Machine-learning estimates, not calculations

{"formula": "bixbyite In2O3", "case": "Ge at an In site beside a Ca atom occupying an In site", "xc": "ML-estimated HSE06", "remark": "shallow levels aren't counted", "position of the +1/0 level above the VBM [eV]": 0.47}
{"formula": "α-SnO", "case": "one F atom in an interstitial position paired with one Mn atom in an interstitial position at nearest-neighbour distance", "xc": "ML-HSE06", "remark": "shallow levels aren't counted", "thermodynamic +1/0 level above the valence band [eV]": 0.59}
{"formula": "hexagonal La2O3", "case": "interstitial Ni next to interstitial O", "xc": "ML-estimated HSE06", "remark": "shallow levels aren't counted", "ε(+2/0) − E_V [eV]": 1.83}
{"formula": "rhombohedral LaAlO3", "sg": "R-3c", "case": "nearest-neighbour pair of the H interstitial and a single Co interstitial", "xc": "ML-predicted HSE06", "remark": "shallow levels aren't counted", "ε(0/-1) − E_V [eV]": 4.62}
{"formula": "wurtzite AlN", "case": "Nb_Al-Y_Al complex", "xc": "ML-HSE06", "remark": "shallow levels aren't counted", "-1/-2 ionization level above the VBM [eV]": 5.52}
{"formula": "monoclinic HfO2", "case": "substitutional Nb on the Hf site immediately neighbouring an interstitial C atom", "xc": "ML-HSE06", "remark": "shallow levels aren't counted", "transition level above valence band (+5/+3) [eV]": 2.54}
{"formula": "Si", "case": "complex of a native Si interstitial and a vanadium interstitial defect", "xc": "ML-HSE", "remark": "shallow levels aren't counted", "(+/0) donor level above the valence band [eV]": 0.78}
{"formula": "monoclinic Ga2O3", "case": "complex of substitutional Ge on the Ga sublattice and substitutional Nb on the Ga sublattice", "xc": "estimated HSE06", "remark": "shallow levels aren't counted", "energy of the +3/+2 transition above the valence band top [eV]": 2.48}
{"formula": "wurtzite BeO", "case": "single K interstitial and Cr at an interstitial site side by side", "xc": "ML-estimated HSE06", "remark": "shallow levels aren't counted", "ε(+4/+3) above the valence band maximum [eV]": 1.36}
{"formula": "crystalline InGaZnO4, with Ga and Zn ordered in rows", "case": "Hf on In's site next to P on O's site", "xc": "ML-HSE06", "remark": "shallow levels aren't counted", "transition level for +4/+2 relative to the VBM [eV]": 1.05}
{"formula": "4H-SiC", "case": "B_C-Bi_Si complex", "xc": "ML-predicted HSE06", "remark": "shallow levels aren't counted", "ε(+1/0) above the valence band maximum [eV]": 0.24}
{"formula": "h-BN", "sg": "P63/mmc", "case": "As_B substitutional defect directly beside the F_N substitutional defect", "xc": "ML-estimated HSE06", "remark": "shallow levels aren't counted", "position of the -1/-2 level above the VBM [eV]": 5.44}
{"formula": "alpha-Al2O3", "sg": "R-3c", "case": "V_Al defect in the first coordination shell of an empty Al lattice site", "xc": "estimated HSE06", "remark": "shallow levels aren't counted", "transition level above valence band (+1/0) [eV]": 0.92}
{"formula": "zinc-blende InP", "case": "F on P's site next to Si on In's site", "xc": "estimated HSE06", "remark": "shallow levels aren't counted", "+1/0 charge-state transition energy above the VBM [eV]": 1.19}
{"formula": "fluorite CaF2", "case": "nearest-neighbor pair of a Ta atom occupying a Ca site and Mg substituting for Ca", "xc": "ML-HSE06", "remark": "shallow levels aren't counted", "thermodynamic charge transition level (+1/0) from the valence band [eV]": 7.94}
{"formula": "cubic Sc2O3", "case": "Na-on-Sc substitution next to one Be atom in place of a host Sc atom", "xc": "ML-predicted HSE06", "remark": "shallow levels aren't counted", "energy of the 0/-1 transition above the valence band top [eV]": 1.08}